According to ML-r2SCAN, CeNi2Si2C (space group Cmmm) has an elastic tensor component C44 of 85.7 GPa.

At the ML-r2SCAN level, ZrTaRu2 (space group P4/mmm) shows a V/N of 16.4 Å^3/atom.

At the ML-r2SCAN level, Pt3Al2Se2 (space group I2_13) shows an imaginary part of the interband dielectric function at 1.5 eV of 18.6.

According to ML-r2SCAN, Na5HgOsF14 (space group R-3c) has an estimated direct band gap with SOC of 0.65 eV.

At the ML-r2SCAN+rVV10 level, C12H14InN6O2 (space group P-1) shows an estimated direct band gap with SOC of 2.94 eV.

At the ML-r2SCAN level, Zn2FeCoGe2 (space group Ibam) shows a spin polarization of the current of 44 %.

At the ML-r2SCAN level, YCuS2 (space group Pnma) shows a rate of change of the band gap with pressure of -16 meV/GPa.

According to ML-r2SCAN, MgInAlO4 (space group I-4) has a maximum e31,f of 0.67 C/m2.

According to ML-r2SCAN, Pt4Bi3Sb5 (space group R3) has a width of the photon-energy range with hyperbolic dispersion of 0.000 eV.

According to ML-r2SCAN+rVV10 with HSE06 band edges, MoSi2-type OsAl2(001) covered by α-Cr2O3(01-12) has a conduction band step from the substrate to the film of 0.91 eV.

According to ML-r2SCAN, La3Mg3Ni2 (space group C2/m) has an imaginary part of the interband dielectric function at 0.5 eV of 75.

At the ML-HSE06 level, K4Sb2O5 (space group Cm) shows an estimated smallest direct gap of 4.14 eV.